Formula, Symmetry, System, Theory, Remark, Result
tetragonal Nb2Y4Ca12NaO26, I4/mmm, -, ML-hybrid DFT (HSE06), -, estimated band gap 0.09 eV
CoSi2 on GaAs(001), -, -, ML-DFT (r2SCAN), -, interface energy 1.63 J/m²
"Zr–Ti–Si–O glass (24.7 at.% Zr, 5.7 at.% Ti, 3 at.% Si and 66.7 at.% O)", -, -, ML-r²SCAN+rVV10, a learned potential made the glass, formation energy -3.55 eV/atom
BaPtRhO6, P312, -, ML-DFT (r2SCAN), -, phonon-limited resistivity at 300 K 141 μΩ cm
Ca7In3Pt2, Cmmm, -, ML-DFT (PBEsol), -, bulk modulus 40.5 GPa
triclinic Sn2MgF6, P-1, substitutional Ni impurity at the Mg site (Ni_Mg), ML-r²SCAN+rVV10 with HSE06 band edges, further charges may be stable, transition level above valence band (0/-1) 3.51 eV
orthorhombic SnCaO3, -, "substitutional Bi impurity at the Sn site (Bi_Sn), at the chemical potential limit most favorable to the defect", ML-r²SCAN with HSE06 band edges, further charges may be stable, formation energy with Fermi level in mid gap 0.89 eV
monoclinic Al2Pd8Ge, C2/m, -, ML-DFT (r2SCAN), -, bulk modulus 165 GPa